Task: estimate the ML-r2SCAN+rVV10 result for Be6Zn4Hg2Se9S3 (P-1) (temperature: 300).
Answer: mean lattice thermal conductivity with one isotope of each element at 300 K by the Boltzmann equation in r2SCAN 3.2 W/(m K)

Task: estimate the ML-hybrid DFT (HSE06) result for a (10-12) slab of trigonal Ag₂GaFeO₄ (#164) (from the bulk band edges).
Answer: ionization potential 5.83 eV